Estimated by a model fitted to DFT

compound & functional & remark & work of separation [J/m²] \\
\hline
Ti$_{2}$AlN (10-10) [P6$_{3}$/mmc] with a ZrTe$_{5}$ (010) [Cmcm] overlayer & surrogate r2SCAN+rVV10 & - & 1.1 \\
RbLaO$_{2}$ (10-14) [R-3m] with a Rh (110) [Fm-3m] overlayer & surrogate r2SCAN+rVV10 & this method failed a lab check: work of separation & 1.6 \\